{"compound": "PtCeBa2O6", "space_group": "No. 225", "method": "ML-r²SCAN+U", "formation enthalpy [eV atom⁻¹]": -2.7}
{"compound": "B2SO6", "space_group": "No. 12", "method": "ML-r²SCAN+rVV10", "formation enthalpy [eV atom⁻¹]": -2.0}
{"compound": "Cr5Li2C3", "space_group": "No. 166", "method": "ML-r²SCAN+rVV10", "formation enthalpy [eV atom⁻¹]": 0.1}
{"compound": "Ga2Mg2S5", "space_group": "No. 164", "method": "ML-r²SCAN+rVV10", "formation enthalpy [eV atom⁻¹]": -1.2}
{"compound": "Ni2Co2Dy", "space_group": "No. 139", "method": "ML-DFT-r2SCAN", "formation enthalpy [eV atom⁻¹]": -0.2}
{"compound": "Pb4PO8B", "space_group": "No. 14", "method": "ML-DFT-r2SCAN", "formation enthalpy [eV atom⁻¹]": -1.9}
{"compound": "WNi3O6", "space_group": "No. 58", "method": "ML-r²SCAN+U", "formation enthalpy [eV atom⁻¹]": -1.6}
{"compound": "La10Te5Se6S4", "space_group": "No. 148", "method": "ML-rev-vdW-DF2", "formation enthalpy [eV atom⁻¹]": -2.0}